{"compound": "BiZr₃Te₂Se₁₀", "space_group": "No. 10", "method": "ML-HSE06", "predicted band gap [eV]": 0.00}
{"compound": "Ca2La2Mg2TaSbO12", "space_group": "P-1", "method": "ML-HSE06", "predicted band gap [eV]": 5.69}
{"compound": "Be2SnAs2", "space_group": "P21/c", "method": "ML-DD-RSH-CAM with spin-orbit coupling", "predicted band gap [eV]": 0.54}
{"compound": "C₂H₅KN₃O₄PS", "space_group": "No. 2", "method": "ML-HSE06", "predicted band gap [eV]": 5.08}
{"compound": "MgAc₂LiFr₃Po₆", "space_group": "No. 2", "method": "ML-HSE06", "predicted band gap [eV]": 2.03}
{"compound": "GaBa₂SiSb₃Te₁₀", "space_group": "No. 135", "method": "ML-HSE06", "predicted band gap [eV]": 0.80}
{"compound": "C11H23At2NSi2Os", "space_group": "P-1", "method": "ML-HSE06", "predicted band gap [eV]": 3.43}
{"compound": "W₁₁Y₈O₄₆", "space_group": "No. 3", "method": "ML-GW (G0W0@r2SCAN)", "predicted band gap [eV]": 3.28}